Surrogate-model predictions

We ran estimated HSE06 on a single Fe interstitial paired with substitutional Al on the Mg site at nearest-neighbour distance in rock-salt MgO and found that its binding energy (attraction positive) for Al_Mg(+1) + Fe_i(0) → Al_Mg–Fe_i(+1) is 0.26 eV.
When a nearest-neighbor pair of scandium at an indium site and sodium in place of one gallium atom in CuAu-I ordered InGaAs2 (an ordered alloy) is calculated with ML-HSE06, the binding energy with pair and constituents neutral is 0.1 eV.
When substitutional Hf on the In sublattice beside a C atom occupying an In site in bixbyite In2O3 is calculated with surrogate HSE06, the charge-conserving binding energy for C_In(+1) + Hf_In(+1) + e⁻ → C_In–Hf_In(+1) is 0.18 eV.
We ran ML-predicted HSE06 on an extra, interstitial N atom beside La substituting for Hf in monoclinic HfO2 (P21/c) (remark: shallow levels aren't counted) and found that its 0/-1 level relative to the VBM is 2.84 eV.
When a tin atom occupying an aluminum site next to a vacant aluminum site in wurtzite AlN is calculated with ML-HSE06 (remark: shallow levels aren't counted), the transition level below conduction band (+1/0) is 4.25 eV.
When a single Li atom replacing Al immediately neighbouring the Cl_i defect in α-Al2O3 is calculated with ML-estimated HSE06 (remark: shallow levels aren't counted), the 0/-1 ionization level above the VBM is 1.66 eV.
We ran ML-predicted HSE06 on interstitial Mn [0] in ZnTe (zinc-blende) and found that its migration barrier is 0.47 eV.
When a vacant N site directly beside Hf at a site normally held by Si in β-Si3N4 is calculated with ML-HSE06, the binding energy for all-neutral constituents is 1.78 eV.
We ran ML-HSE06 on a F_Ge substitution paired with an In atom occupying a Ge site in diamond-cubic Ge (Fd-3m) and found that its binding energy with the Fermi level at the valence band's top is 1.85 eV.
When a complex of Na at a Hf site and a Sc_Hf substitution in HfZrO4 (Pc) (an ordered alloy) is calculated with ML-predicted HSE06, the binding energy of the complex formed via Na_Hf(-1) + Sc_Hf(-1) → Na_Hf–Sc_Hf(-2) is 0.24 eV.
We ran estimated r2SCAN on diffusing Mn interstitials with charge 0 in GaN (P63mc) (wurtzite) and found that its energy barrier for diffusion (excluding formation) is 0.9 eV.
When As substituting for Ga directly beside the Al_Ga substitutional defect in zinc-blende GaAs is calculated with ML-predicted HSE06, the binding energy (positive if they attract) (Fermi level at the valence band's top) is -0.01 eV.
When iodine in place of one oxygen atom next to an yttrium atom at an interstitial site in bixbyite Y2O3 is calculated with ML-HSE06, the pair binding energy (I_O(+1) + Y_i(+1) → I_O–Y_i(+2)) is 0.61 eV.
When interstitial Cu next to interstitial vanadium (V, which isn't a vacancy) in α-quartz SiO2 (P3221) is calculated with estimated HSE06 hybrid DFT (remark: shallow levels aren't counted), the (0/-) level's depth below the conduction band minimum is 0.85 eV.
When Ca on the Ga sublattice adjacent to P substituting for Ga in crystalline InGaZnO4, with Ga and Zn ordered in rows is calculated with surrogate HSE06, the pair binding energy for a Fermi level at the valence band's top is 0.34 eV.
When W atom at an interstitial site in the +3 charge state in SrTiO3 (I4/mcm) (tetragonal) is calculated with ML-predicted r2SCAN, the hopping barrier for long-range diffusion is 2.17 eV.